formula  symmetry  method  electron density-of-states effective mass [m0]
triclinic N₁₀H₄O₄Sn  P1̄, No. 2  ML-r2SCAN+rVV10  8.6